Estimates for ideal, clean interfaces

Compound; Theory; Remark; Work of separation [J/m²]
Pb (111)/Ta2C (0001); ML-estimated r²SCAN+rVV10; this method has passed no lab check, and failed one on pairs that react; 2.69
Pm-3m VTc(110) on P-3m1 MgCl2(0001); ML-estimated r²SCAN+rVV10; this method failed a lab check: work of separation; 0.2
kagome CoSn (10-10)/oP10-CrB4 (100) junction; ML-estimated r²SCAN+rVV10; -; 3.53
bcc Nb (110)/orthorhombic CaZrO3 (100) junction; ML-estimated r²SCAN+rVV10; this method failed a lab check: work of separation; 2.14
hexagonal V2AlC (0001)/CaCu5-type ThIr5 (10-10) junction; ML-estimated r²SCAN+rVV10; -; 5.54
cubic YIr2 (100)/fcc Pt (110) junction; ML-estimated r²SCAN+rVV10; -; 4.94
Pm-3m SrMg(110) on Pm-3n Nb3Te(110); ML-estimated r²SCAN+rVV10; -; 1.99
anti-ThCr2Si2-type Gd2BiO2 (001)/trigonal Sc2C (0001) junction; ML-estimated r²SCAN+rVV10; -; 2.7
monoclinic ZrTe3 (001)/rhombohedral CuAlO2 (01-12) junction; ML-estimated r²SCAN+rVV10; this method failed a lab check: work of separation; 0.43
rock-salt PaN (111)/orthorhombic NiSi (111) junction; ML-estimated r²SCAN+rVV10; -; 4.25
Zr (0001)/PtSi (210); ML-estimated r²SCAN+rVV10; this method has passed no lab check, and failed one on pairs that react; 3.73
rhombohedral Bi (0001)/cubic TiRu (110) junction; ML-estimated r²SCAN+rVV10; -; 1.84
orthorhombic SrH2 (001)/cubic ZnS (110) junction; ML-estimated r²SCAN+rVV10; -; 0.73
P63/mmc Zr(10-10) on Pm-3n Nb3Sn(100); ML-estimated r²SCAN+rVV10; -; 4.06
cubic CdSe (110)/rhombohedral Ba2BiSbO6 (10-14) junction; ML-estimated r²SCAN+rVV10; -; 0.58
Ni (111)/OsB2 (210); ML-estimated r²SCAN+rVV10; this method has passed no lab check, and failed one on pairs that react; 3.77
fcc Ni (111)/tetragonal Ni3P (100) junction; ML-estimated r²SCAN+rVV10; -; 3.83
P63/mmc Hf2S(0001) on Fdd2 Y3Ge5(010); ML-estimated r²SCAN+rVV10; -; 2.85
Pm-3n V3Ge(100) on Im-3m Nb(110); ML-estimated r²SCAN+rVV10; -; 4.51
Fe(110) on CaWO4(112) (scheelite structure); ML-estimated r²SCAN+rVV10; this method failed a lab check: a work of adhesion's change between two substrates; 1.09
F-43m ZnS(110) on Fm-3m NaCl(110); ML-estimated r²SCAN+rVV10; -; 0.76
AgMg (110)/Ta2C (01−11); ML-estimated r²SCAN+rVV10; this method has passed no lab check, and failed one on pairs that react; 2.33
cubic RuAl (110)/rhombohedral SrCN2 (11-20) junction; ML-estimated r²SCAN+rVV10; this method failed a lab check: work of separation; 0.87
tetragonal InGaAs2 (001) [zincblende (100)]/tetragonal LaCuOS (102) junction; ML-estimated r²SCAN+rVV10; -; 0.83
orthorhombic PtGe (101)/hexagonal Hf (0001) junction; ML-estimated r²SCAN+rVV10; -; 4.2
cubic FeNi3 (111)/tetragonal TaO2 (100) junction; ML-estimated r²SCAN+rVV10; -; 1.92
Mg (0001)/BeO (10−10); ML-estimated r²SCAN+rVV10; this method failed a lab check: a work of adhesion's change between two substrates; 0.39
tetragonal Ti5Se4 (100)/cubic GeTe (110) junction; ML-estimated r²SCAN+rVV10; this method failed a lab check: work of separation; 0.44
cubic Nb3Pt (111)/bcc Li (110) junction; ML-estimated r²SCAN+rVV10; -; 2.37
tetragonal W2B (211)/fcc Ni (110) junction; ML-estimated r²SCAN+rVV10; -; 4.77
Fm-3m AcH2(110) on Fm-3m Cu(111); ML-estimated r²SCAN+rVV10; -; 1.63
wurtzite-derived Zn2PN3 (100)/orthorhombic Ta3N5 (110) junction; ML-estimated r²SCAN+rVV10; -; 1.56